Machine-learning estimates, not calculations

According to surrogate r2SCAN+rVV10, P63mc MoN(11-20) on R-3 La4Ti3O12(0001) (remark: this method failed a lab check: work of separation) has an ideal work of separation (W_sep) of 2.4 J/m2. At the surrogate r2SCAN+rVV10 level, the Au(001)/V2C(110) (ζ-Fe2N type) interface (remark: this method has passed no lab check, and failed one on pairs that react) shows a separation work of 3.5 J/m2. At the surrogate r2SCAN+rVV10 level, the hexagonal Ta2GaC(0001)/cubic PdAs2(111) interface shows an ideal work of separation (W_sep) of 3.9 J/m2. At the surrogate r2SCAN+rVV10 level, the cubic GaP(111)B/cubic AlP(111)A interface shows an ideal work of separation (W_sep) of 2.9 J/m2. At the surrogate r2SCAN+rVV10 level, the Ta(110)/N-ended TaN(10−12) (tungsten carbide structure) interface (remark: this method has passed no lab check, and failed one on pairs that react) shows a separation work of 4.5 J/m2. At the surrogate r2SCAN+rVV10 level, the Rh(001)/SrMoO4(001) (scheelite type) interface (remark: this method failed a lab check: a work of adhesion's change between two substrates) shows a separation work of 1 J/m2. At the surrogate r2SCAN+rVV10 level, the cubic YAg(100)/orthorhombic K2PtS2(001) interface (remark: this method failed a lab check: work of separation) shows an ideal work of separation (W_sep) of 0.8 J/m2. According to surrogate r2SCAN+rVV10, the trigonal HfTe2(0001)/orthorhombic Cu2HgSiSe4(010) interface (remark: this method failed a lab check: work of separation) has an ideal work of separation (W_sep) of 0.3 J/m2. According to surrogate r2SCAN+rVV10, the orthorhombic BaI2(100)/tetragonal Sr2TiO4(001) interface has an ideal work of separation (W_sep) of 0.3 J/m2. At the surrogate r2SCAN+rVV10 level, the orthorhombic Cu3Sn(021)/cubic KCl(100) interface (remark: this method failed a lab check: work of separation) shows an ideal work of separation (W_sep) of 0.4 J/m2. According to surrogate r2SCAN+rVV10, the orthorhombic NiGe(001)/cubic Li3Sb(100) interface (remark: this method failed a lab check: work of separation) has an ideal work of separation (W_sep) of 1.4 J/m2. At the surrogate r2SCAN+rVV10 level, the orthorhombic FeAl3Si2(100)/hexagonal Ni3N(10-11) interface shows an ideal work of separation (W_sep) of 4.5 J/m2.